# A fitted model's guesses for possibly hypothetical materials

When SrHfO3/YAl0.5Lu0.5O3 on Sr0.5Pb0.5Hf0.25Ti0.75O3(001) is calculated with an ML model of a dielectric-dependent hybrid + SOC (remark: this method failed a lab check), the hole barrier from SrHfO3 into YAl0.5Lu0.5O3 is -0.71 eV.

When C28H28CuF2O8 [P-1] is calculated with ML-r2SCAN+rVV10, the hole effective mass is 19.4 m₀.

We ran ML-r2SCAN on a-Ni0.73Mo0.27 (remark: a learned potential made the glass) and found that its mass density ρm is 9.54 g/cm^3.

When Ca2SnO4 (101) (Pbam) grown on CaPtO3 (110) (Cmcm) is calculated with ML-r2SCAN+rVV10 (remark: this method failed a lab check), the separation work is 2.04 J/m2.